At the ML-r2SCAN level, ordered CsHoMo₁.₅W₀.₅O₈ (space group P4̄) shows a Poisson ratio of 0.29.
According to ML-r2SCAN, Cu₅Ni₅Pt₆ (space group Pm) has a Poisson ratio of 0.34.
At the ML-r2SCAN+U level, Ca2Ni3O8 (space group P21/m) shows a Poisson ratio of 0.31.
At the ML-r2SCAN+U level, RbMn₃BeF₁₁ (space group P4₂/m) shows a Poisson ratio of 0.30.
According to ML-r2SCAN+U, KPuO2(NO3)3 (space group C2/c) has a Poisson ratio of 0.34.
According to ML-r2SCAN+rVV10, SiSb₄Se₆S₂ (space group P321) has a Poisson ratio of 0.28.
At the ML-r2SCAN level, Zr₉Sc₇Fe₃Pt (space group Amm2) shows a Poisson ratio of 0.32.
At the ML-r2SCAN+rVV10 level, ordered Sn₀.₂₅Ge₀.₇₅S (space group R3m) shows a Poisson ratio of 0.23.
According to ML-r2SCAN, La₆PtS₂ (space group P6̄2m) has a Poisson ratio of 0.31.
At the ML-r2SCAN level, HoLaPdGa (space group Amm2) shows a Poisson ratio of 0.37.
According to ML-r2SCAN, Mg17Si12 (space group I-43m) has a Poisson ratio of 0.28.
At the ML-r2SCAN level, Mg₃Zr₂Mn₄ (space group P3̄m1) shows a Poisson ratio of 0.23.
At the ML-r2SCAN level, LuMg₂SbO₆ (space group R3̄) shows a Poisson ratio of 0.26.
At the ML-r2SCAN level, Ti₄FeGe₇ (space group I4̄m2) shows a Poisson ratio of 0.21.
At the ML-r2SCAN level, PuGa₃ (space group Pm3̄m) shows a Poisson ratio of 0.21.
According to ML-r2SCAN+rVV10, RbPbInSe₃ (space group Cm) has a Poisson ratio of 0.29.
According to ML-r2SCAN, ScTi2Fe8Ga (space group R3m) has a Poisson ratio of 0.24.
At the ML-r2SCAN level, Ti₃Os (space group Immm) shows a Poisson ratio of 0.28.
According to ML-r2SCAN, MgIn₄SrS₈ (space group R3m) has a Poisson ratio of 0.39.
At the ML-r2SCAN level, Co₃Si₃Pt₄W₈ (space group P3̄m1) shows a Poisson ratio of 0.32.
According to ML-r2SCAN, Ba₈Zn₁₂InSi₁₃Ag₆ (space group P4̄m2) has a Poisson ratio of 0.26.
According to ML-r2SCAN, Cs₂Li₂ThO₄ (space group P1̄) has a Poisson ratio of 0.30.
According to ML-r2SCAN, YZn (space group Pm3̄m) has a Poisson ratio of 0.25.
At the ML-r2SCAN level, SnHfRuPt (space group F-43m) shows a Poisson ratio of 0.40.
According to ML-r2SCAN, MnGa₂ (space group Cmcm) has a Poisson ratio of 0.21.
At the ML-r2SCAN level, YNb(PO₄)₂(SO₄) (space group Cc) shows a Poisson ratio of 0.31.
At the ML-r2SCAN level, La₂Lu₃Nb₄Zn₃₉Ir (space group C2/m) shows a Poisson ratio of 0.26.
According to ML-r2SCAN+rVV10, K₂TlPaSe₄ (space group P2/m) has a Poisson ratio of 0.27.
According to ML-r2SCAN, NaMg(CO₃)₂ (space group P1̄) has a Poisson ratio of 0.29.
According to ML-r2SCAN, SrMg₃Sn (space group P2₁/m) has a Poisson ratio of 0.24.
According to ML-r2SCAN+rVV10, C13H11CuAs3O5S (space group P1) has a Poisson ratio of 0.31.
According to ML-r2SCAN, DyNi2Si2 (space group I4/mmm) has a Poisson ratio of 0.28.